| crystal | functional | remark | result |
|---|---|---|---|
| R-3m Cs2O(0001) on Fm-3m CaF2(111) | ML-r²SCAN+rVV10 with HSE06 band edges | - | E_v(Cs2O) - E_v(CaF2) 7.0 eV |
| BaSnF6(11-20) [R-3]/Y2GeO5(10-1) [C2/c] heterojunction | ML-r²SCAN+rVV10 with HSE06 band edges | - | E_v(BaSnF6) - E_v(Y2GeO5) -3.3 eV |
| MgCl2(0001) [P-3m1]/Ba3Nb2O8(01-12) [R-3m] heterojunction | ML-r²SCAN+rVV10 with HSE06 band edges | - | E_v(MgCl2) - E_v(Ba3Nb2O8) -2.0 eV |
| BaSiO3(001) [P212121]/LaGaO3(110) [Pnma] heterojunction, lattice match 3 | ML-r²SCAN+rVV10 with HSE06 band edges | - | E_v(BaSiO3) - E_v(LaGaO3) -0.1 eV |
| P2/c ScTaO4(010) on R-3c GaF3(01-12) | ML-r²SCAN+rVV10 with HSE06 band edges | - | E_v(ScTaO4) - E_v(GaF3) 2.9 eV |
| BiCuS2(001) [Pnma]/CaGeN2(001) [I-42d] heterojunction | ML-r²SCAN+rVV10 with HSE06 band edges | - | E_v(BiCuS2) - E_v(CaGeN2) 0.5 eV |
| ThO2(111) [Fm-3m]/CdAs2(100) [I4122] heterojunction | ML-r²SCAN+rVV10 with HSE06 band edges | - | E_v(ThO2) - E_v(CdAs2) -2.9 eV |
| Fd-3m La2Zr2O7(110) on P4mm BaTiO3(100) | ML-r²SCAN+rVV10 with HSE06 band edges | - | E_v(La2Zr2O7) - E_v(BaTiO3) -0.3 eV |
| CoAsS(010) [Pca21]/TlCl(100) [Pm-3m] heterojunction | ML-r²SCAN+rVV10 with HSE06 band edges | - | E_v(CoAsS) - E_v(TlCl) -0.4 eV |
| P63/mmc WS2(0001) on Pnnm InS(010) | ML-r²SCAN+rVV10 with HSE06 band edges | - | E_v(WS2) - E_v(InS) 1.3 eV |
| InGaO3(10-12) [P63/mmc]/BaSnO3(100) [Pm-3m] heterojunction | ML-r²SCAN+rVV10 with HSE06 band edges | - | E_v(InGaO3) - E_v(BaSnO3) -0.7 eV |
| P-4m2 InGaAs2(100) [zincblende (110)] on Pnma SrZnO2(101) | ML-r²SCAN+rVV10 with HSE06 band edges | - | E_v(InGaAs2) - E_v(SrZnO2) 1.7 eV |
| Sb2Te2Se(0001) [R-3m]/ThO2(111) [Fm-3m] heterojunction | ML-r²SCAN+rVV10 with HSE06 band edges | - | E_v(Sb2Te2Se) - E_v(ThO2) 2.1 eV |
| Gd3NbO7(111) [Cmcm]/Bi2Te3(0001) [R-3m] heterojunction | ML-r²SCAN+rVV10 with HSE06 band edges | 4f levels left out | E_v(Gd3NbO7) - E_v(Bi2Te3) -1.6 eV |
| RbSmO2(0001) [R-3m]/CuI(10-10) [P63mc] heterojunction | ML-r²SCAN+rVV10 with HSE06 band edges | 4f levels left out | E_v(RbSmO2) - E_v(CuI) 1.5 eV |
| RuP2(101) [Pnnm]/HfO2(100) [P42/nmc] heterojunction | ML-r²SCAN+rVV10 with HSE06 band edges | - | E_v(RuP2) - E_v(HfO2) 3.3 eV |